Values estimated by a neural network for materials that may not exist (not simulated directly)

| Formula | Method | Remark | Density [g/cm3] |
|---|---|---|---|
| amorphous Zr51Ta24Al18Lu7 oxide | ML-r2SCAN+rVV10 | a learned potential made the glass | 6.18 |
| glassy Si₀.₀₇As₀.₂₂P₀.₄₆Se₀.₂₅ | ML-r2SCAN+rVV10 | a learned potential made the glass | 3.51 |
| glassy Hf₀.₆₅Zn₀.₂Si₀.₁₅O₁.₈ | ML-r2SCAN+rVV10 | a learned potential made the glass | 7.85 |
| glassy Si₀.₄₈Te₀.₄₇Se₀.₀₅ | ML-r2SCAN+rVV10 | a learned potential made the glass | 4.02 |
| melt-quenched amorphous Y₀.₃₄Zr₀.₁₈Co₀.₁₃B₀.₃₅ | ML-r2SCAN | a learned potential made the glass | 5.15 |
| glassy Ti₀.₆₈Ca₀.₃₂O₁.₆₈ | ML-r2SCAN+rVV10 | a learned potential made the glass | 3.65 |
| glassy Ni₀.₄₈Al₀.₁B₀.₄₂ | ML-r2SCAN | a learned potential made the glass | 6.61 |
| glassy In₀.₁₆As₀.₃₆S₀.₄₈ | ML-r2SCAN+rVV10 | a learned potential made the glass | 4.00 |
| amorphous Al83Zr14La3 oxide | ML-r2SCAN+rVV10 | a learned potential made the glass | 3.71 |
| glassy SiZrOxNy (Si:Zr = 66:34, O:N = 21:79) | ML-r2SCAN+rVV10 | a learned potential made the glass | 3.97 |
| glassy Ge₀.₇₉Al₀.₂₁O₁.₈₉₅ | ML-r2SCAN+rVV10 | a learned potential made the glass | 3.60 |
| amorphous W49Nb41Al10 | ML-r2SCAN | a learned potential made the glass | 12.75 |
| glassy Al₀.₇₇Sr₀.₁₆B₀.₀₇O₁.₄₂ | ML-r2SCAN+rVV10 | a learned potential made the glass | 3.25 |
| amorphous Al76Zr24 oxynitride with 49% N | ML-r2SCAN+rVV10 | a learned potential made the glass | 3.84 |
| glassy Ge₀.₂₉Sb₀.₁₇P₀.₃Te₀.₂₄ | ML-r2SCAN+rVV10 | a learned potential made the glass | 5.01 |
| glassy ZrOxNy (O:N = 65:35) | ML-r2SCAN+rVV10 | a learned potential made the glass | 5.59 |